These calculated values have been blurred a little, so none is exact

Compound; Space group; System; Theory; Remark; Result
polar orthorhombic HfO2; Pca21; N-on-O substitution directly beside Mg substituting for Hf; approximate HSE06; "the host may rearrange around Mg_Hf–N_O(+5); Mg_Hf–N_O(+5) may not be converged"; CBM-referenced depth of ε(+5/+3) 5.39 eV
sapphire (Al2O3); -; substitutional Mg on the Al site adjacent to Mg occupying one Al site; approximate HSE06; the host may rearrange around Mg_Al–Mg_Al(+2); transition level above valence band (+2/+1) 0.47 eV
wurtzite AlN; -; C_N-H_i pair; approximate HSE06; -; binding energy (attraction positive) for C_N(0) + H_i(+1) → C_N–H_i(+1) 0.45 eV